Estimated by a model fitted to DFT

{"formula": "orthorhombic MgB7(010) grown on cubic ScF3(110)", "xc": "surrogate r2SCAN+rVV10", "work of separation [J/m²]": 1.51}
{"formula": "Pm-3m LaPb3(110) on Fm-3m Rb2PbCl6(110)", "xc": "surrogate r2SCAN+rVV10", "remark": "this method failed a lab check: work of separation", "work of separation [J/m²]": 1.51}
{"formula": "B2 ErMg(110) grown on tetragonal Sn(101)", "xc": "surrogate r2SCAN+rVV10", "work of separation [J/m²]": 2.14}
{"formula": "Ir(001) on Sr-ended SrVO3(001) (cubic perovskite structure)", "xc": "surrogate r2SCAN+rVV10", "remark": "this method has passed no lab check, and failed one on pairs that react", "work of separation [J/m²]": 1.6}
{"formula": "hexagonal ZrNi3(10-11) grown on orthorhombic Pd7Se4(110)", "xc": "surrogate r2SCAN+rVV10", "work of separation [J/m²]": 3.73}
{"formula": "Im-3m Na(100) on P63/mmc Dy(10-10)", "xc": "surrogate r2SCAN+rVV10", "work of separation [J/m²]": 0.84}
{"formula": "cubic Ti2C(100) grown on fcc Au(110)", "xc": "surrogate r2SCAN+rVV10", "work of separation [J/m²]": 3.08}
{"formula": "TiSi2(001) (Cmcm) grown on hexagonal Ti(10-11)", "xc": "surrogate r2SCAN+rVV10", "work of separation [J/m²]": 4.44}
{"formula": "Fm-3m CaO(100) on P-3m1 Pr2O2S(0001)", "xc": "surrogate r2SCAN+rVV10", "work of separation [J/m²]": 0.84}
{"formula": "F-43m HoAuSn(110) on I-42d CuInSe2(110)", "xc": "surrogate r2SCAN+rVV10", "work of separation [J/m²]": 1.4}
{"formula": "hexagonal AlB2(0001) grown on L12 VIr3(111)", "xc": "surrogate r2SCAN+rVV10", "work of separation [J/m²]": 4.87}
{"formula": "cubic TiN(100) grown on NaCl-type TbTe(100)", "xc": "surrogate r2SCAN+rVV10", "work of separation [J/m²]": 0.93}
{"formula": "I4/mmm In(101) on R-3m SmSI(0001)", "xc": "surrogate r2SCAN+rVV10", "remark": "this method failed a lab check: work of separation", "work of separation [J/m²]": 0.25}
{"formula": "orthorhombic NiSi(111) grown on cubic SnF3(100)", "xc": "surrogate r2SCAN+rVV10", "remark": "this method failed a lab check: work of separation", "work of separation [J/m²]": 0.87}
{"formula": "Pm-3m ScRh3(100) on Fd-3m HfW2(111)", "xc": "surrogate r2SCAN+rVV10", "work of separation [J/m²]": 6.22}
{"formula": "Fm-3m DyH2(111) on P-3m1 BaMg2Bi2(10-11)", "xc": "surrogate r2SCAN+rVV10", "remark": "this method failed a lab check: work of separation", "work of separation [J/m²]": 0.76}
{"formula": "rhombohedral Pt2Te3(0001) grown on cubic RuAl(100)", "xc": "surrogate r2SCAN+rVV10", "work of separation [J/m²]": 2.52}
{"formula": "cubic NiAl(110) grown on cubic CaS(100)", "xc": "surrogate r2SCAN+rVV10", "remark": "this method failed a lab check: work of separation", "work of separation [J/m²]": 0.77}
{"formula": "cubic HfRu(110) grown on orthorhombic Hf3AlN(010)", "xc": "surrogate r2SCAN+rVV10", "work of separation [J/m²]": 4.73}
{"formula": "ZrO2-terminated BaZrO3(001)–Ni(111) interface", "xc": "surrogate r2SCAN+rVV10", "remark": "this method failed a lab check: a work of adhesion's change between two substrates", "work of separation [J/m²]": 1.53}
{"formula": "L10 NbIr(101) grown on rhombohedral SbI3(0001)", "xc": "surrogate r2SCAN+rVV10", "remark": "this method failed a lab check: work of separation", "work of separation [J/m²]": 1.15}
{"formula": "trigonal MgI2(01-11) grown on trigonal SrMg2Sb2(0001)", "xc": "surrogate r2SCAN+rVV10", "work of separation [J/m²]": 0.41}
{"formula": "fcc Au(111) grown on cubic Ag2O(100)", "xc": "surrogate r2SCAN+rVV10", "remark": "this method failed a lab check: work of separation", "work of separation [J/m²]": 1.66}
{"formula": "body-centered tetragonal In(101) grown on bcc Cr(110)", "xc": "surrogate r2SCAN+rVV10", "work of separation [J/m²]": 2.38}